Estimates for ideal, clean interfaces

Formula & Theory & Remark & Work of separation [J/m²] \\
\hline
NdS(100) (Fm$\bar{3}$m)/BaS(100) (Fm$\bar{3}$m) interface & ML-r2SCAN+rVV10 & this method failed a lab check: work of separation & 0.48 \\
CrO$_{2}$(100) (P4$_{2}$/mnm)/Cu$_{2}$HgSiTe$_{4}$(110) (I$\bar{4}$2m) interface & ML-r2SCAN+rVV10 & this method failed a lab check: work of separation & 0.99 \\
P63mc MgTe(10-10) on C2/c CaGa4O7(20-1) & ML-r2SCAN+rVV10 & - & 1.38 \\
TiSe(10$\bar{1}$0) (P6$_{3}$/mmc)/V$_{5}$Si$_{3}$(100) (I4/mcm) interface & ML-r2SCAN+rVV10 & - & 2.66 \\
Fe$_{3}$Al$_{2}$Si$_{4}$(021) (Cmcm)/KLaO$_{2}$(10$\bar{1}$4) (R$\bar{3}$m) interface & ML-r2SCAN+rVV10 & this method failed a lab check: work of separation & 1.3 \\
Cu$_{15}$Si$_{4}$(100) (I$\bar{4}$3d)/YN(100) (Fm$\bar{3}$m) interface & ML-r2SCAN+rVV10 & this method failed a lab check: work of separation & 1.94 \\
Nb$_{3}$Te$_{4}$(10$\bar{1}$0) (P6$_{3}$/m)/ThNiSn(110) (F$\bar{4}$3m) interface & ML-r2SCAN+rVV10 & this method failed a lab check: work of separation & 1.4 \\
I4/mcm Mo5Si3(100) on I4/mmm Mn2Au(001) & ML-r2SCAN+rVV10 & - & 4.2 \\
C(0001) (P6$_{3}$/mmc)/HfSe$_{2}$(0001) (P$\bar{3}$m1) interface & ML-r2SCAN+rVV10 & this method failed a lab check: work of separation & 0.32 \\
NiSb$_{2}$(010) (Pnnm)/FePd(101) (P4/mmm) interface & ML-r2SCAN+rVV10 & - & 2.02 \\
YF$_{3}$(010) (Pnma)/Cu$_{3}$TaS$_{4}$(110) (P$\bar{4}$3m) interface & ML-r2SCAN+rVV10 & - & 0.37 \\
Fddd BaAu2P4(011) on F-43m BAs(111)B & ML-r2SCAN+rVV10 & - & 1.59 \\
Sc(0001) in contact with β-silicon nitride-structured Si$_{3}$N$_{4}$(10$\bar{1}$0) & ML-r2SCAN+rVV10 & this method failed its lab check & 3.1 \\
C2/m Ni3Sn4(001) on Fm-3m ScSe(100) & ML-r2SCAN+rVV10 & - & 1.31 \\
Hf$_{2}$Te(001) (C2/m)/NbRu(101) (P4/mmm) interface & ML-r2SCAN+rVV10 & - & 2.48 \\
Fd-3m Si(110) on P42/mnm MgF2(100) & ML-r2SCAN+rVV10 & - & 0.46 \\
Ba$_{2}$ZrO$_{4}$(001) (I4/mmm)/BiOI(001) (P4/nmm) interface & ML-r2SCAN+rVV10 & - & 0.35 \\
Ag(001) on Mo2B(101) (CuAl2 structure) & ML-r2SCAN+rVV10 & this method has passed no lab check, and failed one on pairs that react & 2.81 \\
NbAs(103) (I4$_{1}$md)/GeO$_{2}$(110) (P4$_{2}$/mnm) interface & ML-r2SCAN+rVV10 & this method failed a lab check: work of separation & 0.61 \\
Ir$_{3}$Ge$_{7}$(110) (Im$\bar{3}$m)/Rh(110) (Fm$\bar{3}$m) interface & ML-r2SCAN+rVV10 & - & 4.36 \\
TaC(100) (Fm$\bar{3}$m)/TaRu(101) (P4/mmm) interface & ML-r2SCAN+rVV10 & - & 3.6 \\
Im-3m Na(111) on I-42m NiSi3P4(102) & ML-r2SCAN+rVV10 & this method failed a lab check: work of separation & 1.31 \\
Cr(110) on InTaO4(010) (wolframite structure) & ML-r2SCAN+rVV10 & this method failed a lab check: a work of adhesion's change between two substrates & 2.36 \\
Fd-3m HfMo2(110) on P2/c ScTaO4(110) & ML-r2SCAN+rVV10 & this method failed a lab check: work of separation & 2.42 \\